Estimates, from a fitted model

Lu(HO)3 (space group No. 176)'s room-temperature ML-estimated band-gap energy is 5.45 eV.